Machine-learning estimates, not calculations

compound, symmetry, system, functional, remark, result
α-quartz SiO2, P3221, Mg on Si's site next to Sc on Si's site, estimated DFT-HSE06, shallow levels aren't counted, transition level above valence band (-1/-2) 4.02 eV
baddeleyite-type HfO2, -, Si–N complex (Si(O)–N(i)), ML-DFT-HSE06, shallow levels aren't counted, transition level above valence band (+8/+5) 0.68 eV